Estimates, from a fitted model

Table. ML-estimated c lattice parameter [ångströms].
P63/mcm Ca6InN5: 11.1
R-3m Sr6Yb2Te3O18: 13.9
I4/mmm SrRh1.664Ni0.1998Ru0.0062As2: 12.3
R3m Nb0.3Sb0.7S2: 16.2
P4/mmm Tb2AuGa8: 11.1
P6_3/mcm Gd5Cl3: 10.2
P-3m1 GeSO: 6.0
I-42d CuGa0.8In0.2Se2: 12.1
R-3 S2BH6N: 9.6
P63/mcm Ti3Nb2Ga3: 4.87
P6_3/m ScB4C3: 5.3
P4/nmm KLiO: 6.8
P-3 K4SnSb6: 9.5
P4/nmm Fe0.94Zn0.06Te0.92: 7.6
P4/mmm AlPPd5: 6.5
P6_3 Gd3BTeO9: 6.1